# Surrogate-model predictions (not first-principles results)

Calculations on Mn$_5$Ga$_3$Ge$_2$ (Cmcm) with ML-r2SCAN yield a predicted VBM–CBM gap of 0.00 eV.

With ML-r2SCAN, we obtain for Sc$_{16}$SnAu$_{12}$Se$_3$ (R$\bar{3}$m) a resistivity ρ at 300 K of 101 uOhm cm.

With ML-r2SCAN+rVV10, we obtain for the orthorhombic BaPbO$_3$ (110)/fcc Cu (100) interface (remark: this method failed a lab check) a work of interfacial separation of 2.34 J/m^2.

Calculations on amorphous B93Mo7 oxynitride with 34% N with ML-r2SCAN+rVV10 (remark: a learned potential made the glass) yield a mass per unit volume of 2.35 g/cm^3.

With ML-r2SCAN, we obtain for Ba$_4$Y$_2$InGaS$_{10}$ (P2$_1$) a static dielectric constant κ of 14.3.

With ML-r2SCAN, we obtain for the (110) surface of Cr3Al (Pm-3n) a work function Φ of 4.24 eV.

Calculations on Ti2Ga3 on InP(110) with ML-r2SCAN yield an areal energy density of the interface of 0.64 J/m^2.

With ML-r2SCAN, we obtain for ZrZn10Co6Ni6W2 (Immm) a bulk modulus B of 170 GPa.

With ML-HSE06 with spin-orbit coupling where it matters, over all directions, we obtain for K$_2$ZnP$_2$O$_7$ (P4$_2$/mnm) an average electron effective mass of 0.51 m0.

With ML-r2SCAN, we obtain for BaBi$_2$O$_4$(001) (C2/m) (from the bulk band edges) an ionization energy of 4.98 eV.

Calculations on β-AlIn0.25Ga0.75O3/β-Al1.5Ga0.5O3 on β-Al1.25Ga0.75O3(−201) with an ML model of a dielectric-dependent hybrid with spin–orbit coupling (remark: this method failed a lab check) yield a ΔE$_v$ (β-AlIn$_{0.25}$Ga$_{0.75}$O$_3$ relative to β-Al$_{1.5}$Ga$_{0.5}$O$_3$) of 0.44 eV.

Calculations on HfCu$_2$Zn$_2$ (Pmmn) with ML-r2SCAN yield an E$_f$ of -0.15 eV atom⁻¹.

Calculations on Na$_3$Tb(GeO$_3$)$_3$ (Ama2) with ML-r2SCAN and HSE06 yield a static dielectric constant κ of 8.3.

With ML-r2SCAN+rVV10, we obtain for a neutral Cs vacancy in Cs2KAuCl6 (I4/mmm) (Cs-rich) a defect formation energy of 5.81 eV.

With ML-r2SCAN+rVV10, we obtain for Nb (110)/RuO$_2$ (100) (rutile structure) (remark: this method failed a lab check) a work of separation (WoS) of 5.41 J/m^2.

With ML-PBE0, we obtain for HfSi$_2$O$_6$ (C2) a static dielectric constant κ of 4.81.

With ML-r2SCAN, we obtain for Tm5Pd2In4 (Pbam) a G-modulus of 40.2 GPa.

Calculations on dimer-phase Cs$_3$Sb$_2$I$_9$ with ML-HSE06 yield a predicted VBM–CBM gap of 2.08 eV.

With ML-r2SCAN, we obtain for PdO (R$\bar{3}$m) a bulk modulus B of 148 GPa.

With ML-r2SCAN, we obtain for AuScO$_2$ (P$\bar{3}$) a static dielectric constant κ of 14.5.

Calculations on SrGaTaO$_5$ (C2/c) with ML-r2SCAN yield a r2SCAN electronic dielectric constant of 3.87.

Calculations on Sb$_2$Te$_4$AsS$_2$ (C2/m) with ML-r2SCAN yield a predicted VBM–CBM gap of 0.00 eV.

With ML-r2SCAN, we obtain for Hf$_3$Tc$_2$Zr (Cmmm) a G-modulus of 65 GPa.

Calculations on the half-Heusler HoAuSn (110)/wurtzite-derived Mg$_2$PN$_3$ (100) interface with ML-r2SCAN+rVV10 (remark: this method failed a lab check) yield a work of interfacial separation of 1.20 J/m^2.